Estimated by a model fitted to DFT

When the Te–Re complex (TeO–ReSc) in bixbyite Sc2O3 is calculated with ML-HSE (remark: shallow levels aren't counted), the transition level above valence band (+3/+2) is 1.45 eV.
When the Cu–Sr complex (Cu_i–Sr_Al) in α-Al2O3 [R-3c] is calculated with ML-estimated HSE (remark: shallow levels aren't counted), the transition level above valence band (+2/+1) is 1.16 eV.
When the H–Co complex (H_i–Co_Si) in zinc-blende Si0.5Ge0.5 (chemically ordered alloy) is calculated with surrogate HSE (remark: shallow levels aren't counted), the transition level above valence band (0/-2) is 1.02 eV.
We ran ML-predicted HSE on Ca on B's site next to In on B's site in BN [F-43m] (remark: shallow levels aren't counted) and found that its transition level above valence band (0/-1) is 1.69 eV.
We ran ML-predicted HSE on the H–K complex (H_i–K_In) in InGaZnO4 [P2/m] (chemically ordered alloy) (remark: shallow levels aren't counted) and found that its transition level above valence band (+1/0) is 0.55 eV.
When Ge on C's site next to interstitial Cu in C [Fd-3m] is calculated with surrogate HSE (remark: shallow levels aren't counted), the transition level above valence band (+1/0) is 3.33 eV.
We ran ML-HSE on the Zn–O complex (ZnCa–OF) in α-CaF2 (remark: shallow levels aren't counted) and found that its transition level above valence band (+1/0) is 2.3 eV.
When the H–I complex (H_i–I_N) in beta-Si3N4 is calculated with ML-predicted HSE (remark: shallow levels aren't counted), the transition level above valence band (+1/-1) is 4.39 eV.
When the Cl–Na complex (Cl_i–Na_Ge) in Ge is calculated with ML-HSE (remark: shallow levels aren't counted), the transition level above valence band (-1/-2) is 0.59 eV.
We ran ML-predicted HSE on the Lu–F complex (LuHf–FO) in HfO2 [Pca2_1] (remark: shallow levels aren't counted) and found that its transition level above valence band (+1/0) is 0.4 eV.
When the Li–Cd complex (LiGe–CdGe) in argutite (GeO2) is calculated with ML-HSE (remark: shallow levels aren't counted), the transition level above valence band (-3/-4) is 2.41 eV.
We ran estimated HSE on Ca on Ga's site next to Mo on Ga's site in beta-Ga2O3 [C2/m] (remark: shallow levels aren't counted) and found that its transition level above valence band (0/-1) is 3.61 eV.